Learned estimates of DFT results for possibly hypothetical materials

We ran ML-HSE06 on CsVF4·2H2O in C2/c and found that its clamped-ion dielectric permittivity ε(∞) is 2.18.

We ran ML-r2SCAN on Rb2LiAlBi2 in P1, triclinic and found that its r2SCAN-calculated ε_inf is 8.5.